| Crystal | Theory | Remark | Electron Schottky barrier [eV] |
|---|---|---|---|
| Zr3Ir on c-BN (110) | ML-r²SCAN with HSE06 band edges | this method failed a lab check | 3.15 |
| HfC on Ga2AsSb (001) | ML-r²SCAN with HSE06 band edges | this method failed a lab check | 0.02 |
| ZrCu5 on 3C-SiC (100) | ML-r²SCAN with HSE06 band edges | this method failed a lab check | 0.43 |
| Ta3B4 on AlN(0001) | ML-r²SCAN with HSE06 band edges | this method failed a lab check | 2.83 |
| YPd3 on CdZnTe2 (110) | ML-r²SCAN with HSE06 band edges | this method failed a lab check | 0.45 |
| W2B on Si(001) | ML-r²SCAN with HSE06 band edges | this method failed a lab check | 0.49 |
| OsO2 on ZnS(001) | ML-r²SCAN with HSE06 band edges | this method failed a lab check | 2.02 |
| YRh2 on Si (110) | ML-r²SCAN with HSE06 band edges | this method failed a lab check | 0.53 |
| W5Si3 on Ge(001) | ML-r²SCAN with HSE06 band edges | this method failed a lab check | 0.63 |
| BeCo on ZnO (10-10) | ML-r²SCAN with HSE06 band edges | this method failed a lab check | -0.21 |
| TaNi2 on SiGe (110) | ML-r²SCAN with HSE06 band edges | this method failed a lab check | 0.65 |
| IrGa on H-terminated diamond(110) | ML-r²SCAN with HSE06 band edges | this method failed a lab check | 4.91 |
| TiCu2Al on ZnSe (110) | ML-r²SCAN with HSE06 band edges | this method failed a lab check | 0.69 |
| MoIr3 on c-BN(110) | ML-r²SCAN with HSE06 band edges | this method failed a lab check | 3.18 |
| ZrCr2 on c-BN (110) | ML-r²SCAN with HSE06 band edges | this method failed a lab check | 3.05 |
| RuB2 on Cd2SeTe (110) | ML-r²SCAN with HSE06 band edges | this method failed a lab check | -0.26 |
| IrGe on AlN (0001) | ML-r²SCAN with HSE06 band edges | this method failed a lab check | 3.03 |
| Pd3B on ZnO(0001) | ML-r²SCAN with HSE06 band edges | this method failed a lab check | 0.15 |
| RuB2 on In2AsP (110) | ML-r²SCAN with HSE06 band edges | this method failed a lab check | -0.21 |
| HfSn on O-terminated diamond (110) | ML-r²SCAN with HSE06 band edges | this method failed a lab check | 3.09 |
| PdSi on 3C-SiC(001) | ML-r²SCAN with HSE06 band edges | this method failed a lab check | 0.51 |
| LaZn4 on InGaP2 (110) | ML-r²SCAN with HSE06 band edges | this method failed a lab check | 0.71 |
| IrO2 on CdS (000-1) | ML-r²SCAN with HSE06 band edges | this method failed a lab check | 0.84 |
| Nb3In on β-Ga2O3(100) | ML-r²SCAN with HSE06 band edges | this method failed a lab check | 0.34 |